Estimates, from a fitted model

Cs2Zr0.6Cu3Te0.4F12 features an ML-estimated thermal conductivity of 1.50 W m⁻¹ K⁻¹.
As for Ba2InSb0.25Bi0.75Te5, its ML-estimated thermal conductivity is 0.28 W/(m K).
Product: SrLa2ZnO5
ML-estimated thermal conductivity: 2.7 W m⁻¹ K⁻¹
CuNb0.02Ti0.98F6 is described by an ML-estimated total thermal conductivity of 0.67 W m⁻¹ K⁻¹.
We take the ML-estimated thermal conductivity κ of Mo5P1.32B1.68 to be 22 W/(m K).
The ML-estimated total thermal conductivity shown by Zn9Sn3As10 is 0.019 W/(cm K).
Worth remembering: PdRhSb has an ML-estimated thermal conductivity of 13 W/mK.
ML-estimated thermal conductivity of GdAl3C3 at 300 K: 13.8 W m⁻¹ K⁻¹